# Estimates from a network trained on simulations for possibly hypothetical materials

We ran ML-DFT (r2SCAN) on amorphous Mg₀.₄₅In₀.₃₄Si₀.₁₄Ga₀.₀₇Ox (remark: a learned potential made the glass) and found that its ε(0) is 11.5.

When amorphous N₀.₅₈P₀.₄₂ (2.550 g/cc) is calculated with ML-DFT (r2SCAN) (remark: a learned potential made the glass), the ε(0) is 7.37.

We ran ML-DFT (r2SCAN) on amorphous Nb59Y25Hf13Zr3 oxide (remark: a learned potential made the glass) and found that its ε(0) is 21.6.

We ran ML-DFT (r2SCAN) on amorphous Te₀.₃₇Ga₀.₃₃Ge₀.₃ (remark: a learned potential made the glass) and found that its ε(0) is 18.9.

We ran ML-DFT (r2SCAN) on amorphous S₀.₇₂As₀.₂₈ (remark: a learned potential made the glass) and found that its ε(0) is 7.18.

When amorphous Te₀.₄₇Zn₀.₂₆Se₀.₁₄P₀.₁₃ is calculated with ML-DFT (r2SCAN) (remark: a learned potential made the glass), the ε(0) is 18.8.

We ran ML-DFT (r2SCAN) on amorphous Ge33H33W34 at 1.638 g/cm³ (remark: a learned potential made the glass) and found that its ε(0) is 13.5.

We ran ML-DFT (r2SCAN) on amorphous Te₀.₄S₀.₃₇Al₀.₂₃ (remark: a learned potential made the glass) and found that its ε(0) is 18.0.